Estimates from a network trained on simulations for known or invented materials:

## DyCsS₂ (space group P2₁2₁2₁), sulfur vacancy (VS)
ML-r²SCAN+rVV10 with HSE06 band edges results
remark: further charges may be stable; 4f levels left out
transition level above valence band (+1/0): 2.88 eV

## CdAg₂GeS₄ (space group Pmn2₁), strontium-on-silver substitution (SrAg)
ML-HSE06 results
remark: further charges may be stable
transition level above valence band (+1/0): 1.74 eV

## Bi₄RbCl₁₃ (space group I4̄), oxygen-on-bismuth substitution (OBi)
ML-r²SCAN with HSE06 band edges results
remark: further charges may be stable
transition level above valence band (+1/0): 1.39 eV

## WErO₄F (space group P2₁/c), tungsten antisite on the erbium site (WEr)
ML-HSE06 results
remark: further charges may be stable; 4f levels left out
transition level above valence band (+1/0): 3.85 eV

## GdLi₃I₃Br₃ (space group Cm), interstitial bromine (Brᵢ)
ML-HSE06 results
remark: further charges may be stable
transition level above valence band (+1/0): 1.26 eV

## SnMg₂GeN₄ (space group Pmn2₁), antimony-on-germanium substitution (SbGe)
ML-r²SCAN with HSE06 band edges results
remark: further charges may be stable
transition level above valence band (+1/0): 2.65 eV

## SrGe₄O₉ (space group P321), germanium vacancy (VGe)
ML-HSE06 results
remark: further charges may be stable
transition level above valence band (+1/0): 2.26 eV

## Ta2Ni3S8 (space group Pbam), W on Ta's site
ML-r²SCAN with HSE06 band edges results
remark: further charges may be stable
transition level above valence band (+1/0): 0.94 eV